Machine-learning estimates, not calculations

monoclinic hafnia [P2₁/c, monoclinic], N_{O}–Sn_{Hf} by ML-estimated HSE06 → binding energy (positive if they attract) (N_O(-1) + Sn_Hf(-2) → N_O–Sn_Hf(-3)) -0.6 eV
HfZrO4 [Pc], Al on Zr's site next to a vacancy of O, an ordered alloy by ML-HSE06 → binding energy (positive if they attract) (between neutral defects) 3.53 eV
wurtzite gallium nitride, P_{N}–Y_{Ga} by ML-estimated HSE06 → binding energy (positive if they attract) (Fermi level at the conduction band's bottom) -0.44 eV
monoclinic zirconium dioxide, Y_{Zr}–Niᵢ by ML-estimated HSE06 → binding energy (positive if they attract) (Y_Zr(-1) + Ni_i(0) → Y_Zr–Ni_i(-1)) 0.23 eV
4H-SiC [P63mc], Mg on Si's site next to O on Si's site by ML-HSE06 (remark: shallow levels aren't counted) → transition level above valence band (+2/+1) 0.08 eV
cubic gallium arsenide, La_{Ga}–Feᵢ by ML-HSE06 (remark: shallow levels aren't counted) → transition level below conduction band (+1/0) 0.58 eV
B4 zinc oxide, C_{Zn}–Cl_{O} by ML-HSE06 → binding energy (positive if they attract) (between neutral defects) 1 eV
2H-tungsten diselenide, La_{W}–Sc_{W} by ML-estimated HSE06 → binding energy (positive if they attract) (La_W(0) + Sc_W(-1) → La_W–Sc_W(-1)) 0.81 eV
wurtzite aluminum nitride, Al_{N}–Te_{N} by surrogate HSE06 (remark: shallow levels aren't counted) → transition level above valence band (+1/0) 3.82 eV
orthorhombic disilicon dinitride oxide, diffusion of N-site Te via N vacancies, q=+2 by estimated HSE06 → migration barrier 4.74 eV
h-BN [P63/mmc], C on N's site next to Ge on B's site by estimated HSE06 (remark: shallow levels aren't counted) → transition level above valence band (0/-2) 4.79 eV
theta-aluminum oxide [C2/m, monoclinic], In_{Al}–N_{O} by surrogate HSE06 → binding energy (positive if they attract) (In_Al(0) + N_O(+3) → In_Al–N_O(+3)) -0.12 eV